Neural-network predictions for materials that may not exist:

With ML-r²SCAN on a learned potential's paths, we obtain for V_Sn migration in CsSnBi (Pnma) (ion charge: 1, path: the easiest) an E_mig of 0.68 eV.
Calculations on migration of the cadmium interstitial in Cd₂HfTiO₆ (I4mm) (ion charge: 2, path: the easiest) with ML-r²SCAN on a learned potential's paths yield an E_mig of 0.23 eV.
With ML-r²SCAN on a learned potential's paths, we obtain for migration of the mercury interstitial in HgS (mercury(II) sulfide) (F4̄3m) (ion charge: 2, path: the easiest) an E_mig of 0.26 eV.
With ML-r²SCAN on a learned potential's paths, we obtain for Y migration by the vacancy mechanism in W3Y4 (R-3) (path: the easiest) an E_mig of 0.73 eV.
With ML-r²SCAN on a learned potential's paths, we obtain for V_O migration in hexagonal perovskite Ba₅Ta₄O₁₅ (ion charge: -2, path: the easiest) an E_mig of 1.29 eV.
Calculations on Sr migration by the vacancy mechanism in Sr3GaP3 (Cmce) (charge: 2, path: the easiest) with ML-r²SCAN on a learned potential's paths yield an E_mig of 0.92 eV.
With ML-HSE06 on a learned potential's paths, we obtain for Mg migration by the interstitial mechanism in Mg3CrN4 (Pmn21) (charge: 2, path: the easiest) an E_mig of 0.59 eV.
Calculations on Ni migration by the interstitial mechanism in NiS (F-43m) (charge: 2, path: the easiest) with ML-r²SCAN on a learned potential's paths yield an E_mig of 0.50 eV.